Estimated by a model fitted to DFT

cubic RuAl(110)/tetragonal CuGaS2(101) junction by ML-predicted r²SCAN+rVV10 (remark: this method failed a lab check: work of separation) → work of separation 1.81 J/m²
P42/mmc PtS(100) on R-3m Sr2NI(0001) by ML-predicted r²SCAN+rVV10 → work of separation 0.51 J/m²